| Crystal | Functional | Remark | ρ [g cm⁻³] |
|---|---|---|---|
| non-crystalline zinc bismuth oxide (Zn0.63Bi0.37O1.185) | ML-r2SCAN+rVV10 | a learned potential made the glass | 7.11 |
| non-crystalline zinc gallium lanthanum indium oxide (Zn0.56Ga0.24La0.12In0.08O1.22) | ML-r2SCAN+rVV10 | a learned potential made the glass | 5.72 |
| amorphous Al51Sc45P4 oxide | ML-r2SCAN+rVV10 | a learned potential made the glass | 3.41 |
| non-crystalline Te-Ge-In (8 at.% Ge and 7 at.% In, balance Te) | ML-r2SCAN+rVV10 | a learned potential made the glass | 5.67 |
| non-crystalline Ti-Ga-Se (24 at.% Ga and 14 at.% Se, balance Ti) | ML-r2SCAN+rVV10 | a learned potential made the glass | 5.28 |
| non-crystalline Te-Ge-Si (32 at.% Ge and 12 at.% Si, balance Te) | ML-r2SCAN+rVV10 | a learned potential made the glass | 5.06 |
| amorphous Hf66Zr34 oxynitride with 19% N | ML-r2SCAN+rVV10 | a learned potential made the glass | 8.33 |
| non-crystalline Te-Ga-Sb (37 at.% Ga and 15 at.% Sb, balance Te) | ML-r2SCAN+rVV10 | a learned potential made the glass | 5.53 |
| amorphous Si48Zn20In16B16 oxide | ML-r2SCAN+rVV10 | a learned potential made the glass | 3.47 |
| non-crystalline (Al0.5Y0.47Lu0.03)2O3 | ML-r2SCAN+rVV10 | a learned potential made the glass | 4.40 |
| non-crystalline zirconium niobium hafnium oxide (Zr0.65Nb0.2Hf0.15O2.1) | ML-r2SCAN+rVV10 | a learned potential made the glass | 5.95 |
| non-crystalline germanium titanium barium oxide (Ge0.59Ti0.35Ba0.06O1.94) | ML-r2SCAN+rVV10 | a learned potential made the glass | 3.99 |
| non-crystalline Te-S-Sb-Ge (28 at.% S, 20 at.% Sb and 10 at.% Ge, balance Te) | ML-r2SCAN+rVV10 | a learned potential made the glass | 4.88 |
| a-Cu-Cr-Hf (30 at.% Cr and 16 at.% Hf, balance Cu) | ML-DFT (r2SCAN) | a learned potential made the glass | 9.40 |
| non-crystalline ZrSiON (21.9 at.% Zr, 15.8 at.% Si, 36.1 at.% O and 26.2 at.% N) | ML-r2SCAN+rVV10 | a learned potential made the glass | 4.51 |
| non-crystalline Se-Si-Ba (32 at.% Si and 17 at.% Ba, balance Se) | ML-r2SCAN+rVV10 | a learned potential made the glass | 3.98 |